One useful number: P21/m VH5Mo2NO7 has an ML-estimated atomic volume of 11.2 Å³/atom.